Q: What does ML-r²SCAN with HSE06 band edges give for a sulfur-site vacancy in monoclinic La2TiS5 [#15] (remark: further charges may be stable)?
A: The donor level (+1/0) above Ev is 1.45 eV.

Q: What does ML-r2SCAN give for monoclinic ScS2 [#14] (temperature: 300 K)?
A: The lattice thermal conductivity κ_pure of isotopically pure material is 3.3 W m-1 K-1.